ML-r2SCAN with HSE06 band edges predicts that the CaBi2–AlGaN2(0001) interface (remark: this method failed a lab check) has a Schottky barrier height for electrons of 1.53 eV.
ML-r2SCAN with HSE06 band edges gives the Co–Si(001) interface (remark: this method failed a lab check) a Schottky barrier height for electrons of 0.58 eV.
ML-r2SCAN with HSE06 band edges gives the Hf5Si3–4H-SiC(0001) interface (remark: this method failed a lab check) a Schottky barrier height for electrons of 0.95 eV.
ML-r2SCAN with HSE06 band edges gives the HfGa3–GaSb(001) interface (remark: this method failed a lab check) a Schottky barrier height for electrons of 0.38 eV.